# Output of a DFT surrogate

YVSb (Pmma) was studied in ML-r2SCAN, where its log moment slope with log volume equals 1.38.
Au2Ru5Ni2Zn2Nb2Ta4 (P4/nmm) was studied in ML-r2SCAN, where its log moment slope with log volume equals 3.60.